Machine-learning estimates, not calculations

## β-Si3N4 (P63/m), silicon at a nitrogen site paired with a tin atom occupying a silicon site
surrogate HSE06 results
remark: shallow levels aren't counted
E(-1/-3) − E_VBM: 4.99 eV

## Hf0.5Zr0.5O2 in hafnia's polar orthorhombic form, with Hf and Zr in alternate (001) planes, nearest-neighbor pair of Sb on the Zr site and substitutional P on the Zr sublattice
ML-estimated HSE06 results
neutral binding energy: 1.66 eV

## InP (F4̄3m), interstitial vanadium diffusion, zinc-blende, singly positive
ML-estimated HSE06 results
migration barrier: 1.01 eV

## YF3 (Pnma), interstitial N atoms, q = +3, orthorhombic
ML-predicted HSE06 results
kinetic barrier to long-range diffusion: 0.96 eV

## HfO2, interstitial In [+3], monoclinic
surrogate r2SCAN results
diffusion barrier: 2.36 eV

## Mo, vacancy-assisted Cl on Mo sites (with V_Mo), bcc
ML-estimated r2SCAN results
migration energy: 1.43 eV

## wurtzite ZnO, substitutional Fe on the Zn site and F occupying one O site side by side
surrogate HSE06 results
remark: shallow levels aren't counted
transition level below conduction band (+2/+1): 1.51 eV

## wurtzite GaN, In substituting for Ga with one Ni atom in place of a host Ga atom as its nearest neighbour
ML-HSE06 results
binding energy associated with In_Ga(0) + Ni_Ga(+1) → In_Ga–Ni_Ga(+1): 0.02 eV

## bixbyite Y2O3, N_int with charge +1
ML-predicted r2SCAN results
diffusion barrier: 1.7 eV

## monoclinic ZrO2, vanadium interstitial migration, charge state +1
ML-r²SCAN results
migration barrier: 2.71 eV

## wurtzite AlN (P63mc), nearest-neighbor pair of an extra, interstitial potassium atom and boron substituting for aluminum
ML-HSE06 results
remark: shallow levels aren't counted
+2/+1 charge-state transition energy above the VBM: 0.23 eV

## Ge, diffusing Bi interstitials with charge +1, diamond-cubic
surrogate r2SCAN results
diffusion barrier: 1.15 eV

## silicon, +1 state of H substituting Si and migrating via a Si vacancy
ML-HSE06 results
migration energy: 1.64 eV

## bixbyite In2O3 (Ia-3), nearest-neighbour configuration of the In interstitial and one Cr atom in an interstitial position
surrogate HSE06 results
binding energy of the complex formed via Cr_i(+2) + In_i(+3) → Cr_i–In_i(+5): -1.49 eV

## alpha-Al2O3 (R-3c), Li substituting for Al next to Sc replacing an Al atom
ML-estimated HSE06 results
binding energy (attraction positive) for Li_Al(+1) + Sc_Al(0) → Li_Al–Sc_Al(+1): 0.41 eV

## 4H-SiC, Nb on C's site next to Ti on Si's site
ML-HSE06 results
remark: shallow levels aren't counted
transition level above valence band (+1/0): 2.23 eV

## hexagonal La2O3, Br(O) diffusing via V(O) in charge state +3
ML-estimated r2SCAN results
kinetic barrier to long-range diffusion: 1.56 eV

## crystalline InGaZnO4, with Ga and Zn ordered in rows, I_O-O_i complex
ML-HSE06 results
neutral binding energy: 0.57 eV

## quartz-type GeO2, arsenic at an oxygen site next to tungsten in place of one germanium atom
surrogate HSE06 results
remark: shallow levels aren't counted
+4/+3 charge-state transition energy above the VBM: 0.31 eV

## orthorhombic Si2N2O, As on the N site paired with a N vacancy in charge state +3
ML-predicted r2SCAN results
long-range migration barrier: 3.73 eV

## diamond, bismuth replacing a carbon atom paired with sulfur on the carbon site
surrogate HSE06 results
remark: shallow levels aren't counted
transition level above valence band (-1/-2): 5.06 eV

## ZnS, mobile interstitial Ta, q = +3, zinc-blende
surrogate HSE06 results
hopping barrier for long-range diffusion: 1.38 eV

## BAs (F-43m), germanium migration by the interstitial mechanism, zinc-blende, charge 0
ML-estimated HSE06 results
hopping barrier for long-range diffusion: 1.55 eV

## ZnSe (F-43m), interstitial As in charge state +2, zinc-blende
ML-r2SCAN results
diffusion barrier: 0.65 eV

## BN, interstitial Ru atom, q = +2, hexagonal
ML-HSE06 results
diffusion barrier: 0.71 eV

## zircon, ZrSiO4, Ga_Zr substitutional defect and a single W atom replacing Zr on neighbouring sites
ML-predicted HSE06 results
remark: shallow levels aren't counted
0/-1 ionization level above the VBM: 4.25 eV

## monoclinic Ga2O3, Fe on Ga's site next to interstitial Fe
estimated HSE06 results
equilibrium binding energy at the host's own trapped hole's level: -0.26 eV

## alpha-quartz SiO2, interstitial Na next to the V_Si defect
estimated HSE06 results
E_B (neutral): 5.52 eV

## Sc2O3 (Ia-3), N_i^+1, bixbyite
surrogate HSE06 results
diffusion barrier: 1.81 eV

## SiGe, ordered as zinc blende (the real alloy is random), Au substituting for Ge and a vacant Si site on neighbouring sites
ML-estimated HSE06 results
remark: shallow levels aren't counted
-1/-2 ionization level above the VBM: 0.76 eV

## rutile SnO2 (P42/mnm), vacant Sn site directly beside Zr on the Sn sublattice
ML-HSE06 results
binding energy (Fermi level at mid-gap): 1.12 eV

## zinc-blende GaP, Mg on Ga's site next to a vacancy of P
surrogate HSE06 results
neutral binding energy: 2.3 eV